Approximate values: calculated results with some random noise added.

Here the barrier height for electrons going from In₀.₉₃₇₅Ga₀.₀₆₂₅As to In₀.₂₅Al₀.₇₅As₀.₁₈₇₅Sb₀.₈₁₂₅ for InGaAs (In content 93.75%)/In₀.₂₅Al₀.₇₅As₀.₁₈₇₅Sb₀.₈₁₂₅, coherently strained to (001)-oriented GaSb is given by approximate HSE06 with spin–orbit coupling as 1.29 eV.
Note on β-AlIn0.5Ga0.5O3/β-Al1.5In0.5O3 on β-Al1.5In0.5O3(001): barrier height for electrons going from β-AlIn₀.₅Ga₀.₅O₃ to β-Al₁.₅In₀.₅O₃ with approximate dielectric-dependent hybrid with spin–orbit coupling is about 0.55 eV.
The barrier height for electrons going from Sr₀.₅Ca₀.₅SnO₃ to SrHfO₃ obtained with approximate dielectric-dependent hybrid with spin–orbit coupling for Sr0.5Ca0.5SnO3/SrHfO3 on Sr0.5Ca0.5SnO3(001) (remark: this method failed a lab check: barrier for electrons) is about 1.64 eV.
Evaluating the barrier height for electrons going from Al₀.₃₇₅Ga₀.₆₂₅As to Zn₀.₃₇₅Mg₀.₆₂₅S for Al0.375Ga0.625As/Zn0.375Mg0.625S on Ge(110) (remark: this method failed a lab check: barrier for electrons) with approximate HSE06 with spin–orbit coupling gives about -0.2 eV.
For reference, the approximate HSE06 with spin–orbit coupling barrier height for electrons going from InP₀.₆₂₅Sb₀.₃₇₅ to CdSe for InPSb (Sb content 37.5%)/CdSe, coherently strained to (110)-oriented InP₀.₄₃₇₅Sb₀.₅₆₂₅ (remark: this method failed a lab check: barrier for electrons) is about 0.15 eV.
Evaluating the barrier height for electrons going from GaAs to ZnS₀.₂₅Se₀.₇₅ for GaAs/ZnSSe (Se content 75%), coherently strained to (110)-oriented GaAs (remark: this method failed a lab check: barrier for electrons) with approximate HSE06 with spin–orbit coupling gives about 0.06 eV.
Note that the approximate HSE06 with spin–orbit coupling barrier height for electrons going from In₀.₆₈₇₅Ga₀.₃₁₂₅As to In₀.₆₂₅Al₀.₃₇₅As for InGaAs (In content 68.75%)/InAlAs (In content 62.5%), coherently strained to (001)-oriented InP is 0.27 eV.
Using approximate dielectric-dependent hybrid with spin–orbit coupling, we find that the barrier height for electrons going from BiIn₀.₂₅Y₀.₇₅O₃ to Sr₀.₅Pb₀.₅ZrO₃ for BiIn₀.₂₅Y₀.₇₅O₃/Sr₀.₅Pb₀.₅ZrO₃, coherently strained to (001)-oriented Sr₀.₅Pb₀.₅ZrO₃ (remark: this method failed a lab check: barrier for electrons) is about 0.60 eV.
Evaluating the barrier height for electrons going from Al₀.₀₆₂₅Ga₀.₉₃₇₅N to Al₀.₈₇₅Ga₀.₁₂₅N for AlGaN (Al content 6.25%)/AlGaN (Al content 87.5%), coherently strained to (0001)-oriented GaN with approximate HSE06 with spin–orbit coupling gives 1.23 eV.
Evaluating the barrier height for electrons going from BaHf₀.₂₅Sn₀.₇₅O₃ to BaSnO₃ for BaHf0.25Sn0.75O3/BaSnO3 on BaHf0.25Sn0.75O3(001) (remark: this method failed a lab check: barrier for electrons) with approximate dielectric-dependent hybrid with spin–orbit coupling gives -1.67 eV.
Result for Ba₀.₅Sr₀.₅HfO₃/PbSnO₃, coherently strained to (001)-oriented PrScO₃ (remark: this method failed a lab check: barrier for electrons), approximate dielectric-dependent hybrid with spin–orbit coupling level, barrier height for electrons going from Ba₀.₅Sr₀.₅HfO₃ to PbSnO₃: -1.8 eV.
Note on Si₀.₆₅₆₂₅Ge₀.₂₁₈₇₅Sn₀.₁₂₅/Si, coherently strained to (001)-oriented Si₀.₅Ge₀.₅: barrier height for electrons going from Si₀.₆₅₆₂₅Ge₀.₂₁₈₇₅Sn₀.₁₂₅ to Si with approximate HSE06 with spin–orbit coupling is about -0.62 eV.
Going by approximate HSE06 with spin–orbit coupling, the barrier height for electrons going from GaAs₀.₈₇₅Sb₀.₁₂₅ to In₀.₂₅Al₀.₇₅P₀.₉₃₇₅Sb₀.₀₆₂₅ for GaAs0.875Sb0.125/In0.25Al0.75P0.9375Sb0.0625 on GaAs(110) should be 0.02 eV.
With approximate dielectric-dependent hybrid with spin–orbit coupling, the barrier height for electrons going from BaSnO₃ to LaLu₀.₇₅Y₀.₂₅O₃ for BaSnO₃/LaLu₀.₇₅Y₀.₂₅O₃, coherently strained to (001)-oriented LaLu₀.₇₅Y₀.₂₅O₃ (remark: this method failed a lab check: barrier for electrons) is 4.69 eV.
For a system consisting of ZnO/Mg0.125Zn0.875O on GaN(0001), the approximate HSE06 with spin–orbit coupling barrier height for electrons going from ZnO to Mg₀.₁₂₅Zn₀.₈₇₅O is about 0.06 eV.
